Learned estimates of DFT results for possibly hypothetical materials

| formula | space group | case | functional | remark | result |
|---|---|---|---|---|---|
| Ag6 O8 S1 Si1 | I4₁/amd | Cl in an interstitial position | an ML model of the study of a defect (r2SCAN, against HSE06's band edges, with one trapped carrier's self-interaction removed) | further charges may be stable | ΔHf of the defect at EF = E_VBM + Eg/2 in its most favorable growth limit 2.2 eV |
| Al2 As7 In2 Rb9 | C2 | Zn-for-In substitution | ML-r2SCAN with HSE06 band edges | further charges may be stable | (0/−1) level relative to the valence band maximum 0.5 eV |